Estimates, from a fitted model

For each compound: ML-estimated band gap [eV]; ML-estimated formation energy [eV per atom]; ML-estimated volume per atom [Å^3]
Pr2SeS2 = 2.45 -2.42 25
GdAl3Ga4O12 = 5.88 -2.92 10.1
B4Se5 (space group P2_1/m, #11) = 2.37 -0.21 20
Pb0.8Sr0.2Se = 0.69 -0.83 29
YAl3Cd4O10 (space group Cm) = 3.69 -2.52 12.4
Ba1.94Sr0.06Se5In2 = 2.18 -1.43 30
Er2.85Ho0.15Mg0.5SiS7 = 2.68 -1.88 20
Ca2Sc2(SO5)3 = 6.16 -2.64 12.5
CsTbS4 = 2.48 -1.49 27
Ge0.7Ti0.3O2 = 3.46 -2.33 10.4
AsS0.95Se0.05 (space group C2/c, #15) = 2.19 -0.16 25
Bi2TiCoO6 = 1.97 -1.88 12.7
Ba2SeO = 3.21 -2.61 29
CsAlSe2 = 3.70 -1.40 34
Cd0.2Ga0.8Sb0.11Te0.89 = 1.33 -0.45 30
CsSnBiSe4 = 1.23 -0.66 34